{"formula": "Cu₂O₄SnZn", "sg": "P2/c", "xc": "ML-r²SCAN", "electronic permittivity": 5.38}
{"formula": "Al₂Be₃Cr₆S₁₆Zn", "sg": "P1̄", "xc": "ML-r²SCAN and HSE06", "electronic permittivity": 7.23}
{"formula": "CrGeO₁₂Sn₄", "sg": "P2₁", "xc": "ML-HSE", "electronic permittivity": 4.49}
{"formula": "CuF₆Ge", "sg": "R3̄", "xc": "ML-r²SCAN+U and HSE06", "electronic permittivity": 2.22}
{"formula": "Mg2LaTaO6", "sg": "C2/c", "xc": "ML-r²SCANh", "electronic permittivity": 3.52}
{"formula": "AgBrF₈Rb₂", "sg": "P2₁2₁2", "xc": "ML-HSE", "electronic permittivity": 2.36}
{"formula": "Gd2Mo2O7", "sg": "I41/a", "xc": "ML-HSE", "electronic permittivity": 5.85}
{"formula": "AsCuLiO₄", "sg": "P4₂/m", "xc": "ML-r²SCAN+U and HSE06", "electronic permittivity": 3.13}
{"formula": "Mn3Ag(PO4)4", "sg": "Pm", "xc": "ML-HSE", "electronic permittivity": 3.70}
{"formula": "LiGaTe2O5", "sg": "Pbcn", "xc": "ML-r²SCAN", "electronic permittivity by r2SCAN": 4.28}
{"formula": "Ba₅Mo₂O₁₀", "sg": "R3", "xc": "ML-HSE", "electronic permittivity": 4.02}
{"formula": "Bi₂Te₇Zr₂", "sg": "Ima2", "xc": "ML-HSE06, on the structure from r²SCAN+rVV10", "electronic permittivity in HSE06": 17.5}
{"formula": "Ca3FeMnO6", "sg": "R-3c", "xc": "ML-HSE06, on the structure from r²SCAN", "electronic permittivity": 4.30}
{"formula": "AuCuGaInO₄", "sg": "P2₁/m", "xc": "ML-r²SCAN", "electronic permittivity by r2SCAN": 6.05}
{"formula": "FeGaS₇Y₃", "sg": "C2", "xc": "ML-r²SCAN and HSE06", "electronic permittivity": 6.19}
{"formula": "BaO₁₁P₂Ta₂", "sg": "R3̄c", "xc": "ML-r²SCAN", "electronic permittivity": 3.45}